Values estimated by a neural network for real and hypothetical materials.

Q: What does ML-r2SCAN meta-GGA give for Ta9Al3Hg6Ir2 (P4/mmm)?
A: The density is 14.8 g/cm³.

Task: estimate the ML-r2SCAN meta-GGA result for MgInGaPd (F-43m).
Answer: density 7.15 g/cm³